Machine-learning estimates, not calculations

estimated r2SCAN+rVV10 gives CuInS2(101) (I-42d) with a Mg2V2O7(010) (P-1) overlayer an ideal work of separation of 0.44 J/m^2.
estimated r2SCAN+rVV10 predicts that Pbam Y4C5(010) on R-3m RbTmS2(10-14) (remark: this method failed a lab check: work of separation) has an ideal work of separation of 1.18 J/m^2.
estimated r2SCAN+rVV10 predicts that the Si-terminated CoSi(111)–Re(0001) interface (remark: this method has passed no lab check, and failed one on pairs that react) has an ideal work of separation of 4.32 J/m^2.
estimated r2SCAN+rVV10 gives Lu(0001) (P6_3/mmc) with a ZrW2(110) (Fd-3m) overlayer an ideal work of separation of 3.77 J/m^2.
estimated r2SCAN+rVV10 predicts that KNdTe2(10-11) (R-3m) with a Re(10-10) (P6_3/mmc) overlayer (remark: this method failed a lab check: work of separation) has an ideal work of separation of 1.35 J/m^2.
estimated r2SCAN+rVV10 gives Nb2AlC(0001) (P6_3/mmc) with a Pd7Se4(110) (P2_12_12) overlayer an ideal work of separation of 4.22 J/m^2.
estimated r2SCAN+rVV10 predicts that K2MgH4(001) (I4/mmm) with a Ta2Si(101) (I4/mcm) overlayer (remark: this method failed a lab check: work of separation) has an ideal work of separation of 0.87 J/m^2.
estimated r2SCAN+rVV10 predicts that ScPt3(100) (Pm-3m) with a Cr3C2(001) (Pnma) overlayer has an ideal work of separation of 4.83 J/m^2.
estimated r2SCAN+rVV10 predicts that I4/mcm Co2B(110) on Fm-3m LaS(100) has an ideal work of separation of 2.35 J/m^2.
estimated r2SCAN+rVV10 gives Fm-3m HoS(100) on Pnma LaInO3(100) (remark: this method failed a lab check: work of separation) an ideal work of separation of 1.69 J/m^2.
estimated r2SCAN+rVV10 predicts that the WB(110)–Ru(0001) interface (remark: this method has passed no lab check, and failed one on pairs that react) has an ideal work of separation of 4.72 J/m^2.
estimated r2SCAN+rVV10 predicts that NaMgAs(001) (P4/nmm) with a C(111) (Fd-3m) overlayer has an ideal work of separation of 0.77 J/m^2.